Output of a DFT surrogate for materials that may not exist (not calculations).

Formula; Symmetry; Functional; Cohesive energy of the solid [eV/atom]
C10H10Si2Cl4; P-1; ML-r²SCAN+rVV10; 4.74
Sc3TaGe2Au2Se10; R-3m; ML-r²SCAN+rVV10; 4.48
GeSi₂O₂; P222₁, #17; ML-DFT (r2SCAN); 5.39
ReCd₁₅O₈S₈; C2, #5; ML-DFT (r2SCAN); 3.06
SnSr₂AsP; P2₁/m, #11; ML-r²SCAN+rVV10; 3.78
Ba2TiIn4Al3; P-4m2; ML-DFT (r2SCAN); 3.24
SnAl₂S₄; P2₁/m, #11; ML-DFT (r2SCAN); 4.20
AuCuPaSe3; Cmcm; ML-DFT (r2SCAN); 4.48
Ag₁₂Ca; I4/mmm, #139; ML-DFT (r2SCAN); 2.85
Sn₄HgPd₃Ca; P6/mmm, #191; ML-DFT (r2SCAN); 3.52
YAsS; P213; ML-DFT (r2SCAN); 4.94
Pd₁₂Ni₅Co; Cmmm, #65; ML-DFT (r2SCAN); 4.32
MgRh₆Cr₅; Immm, #71; ML-DFT (r2SCAN); 4.54
Hg₃GeS₂F₆; P3̄m1, #164; ML-r²SCAN+rVV10; 3.21
HgNa₄P₂; R3̄m, #166; ML-DFT (r2SCAN); 2.17
C₁₀H₈Cl₂CuN₂; P2₁/c, #14; ML-r²SCAN+rVV10; 5.02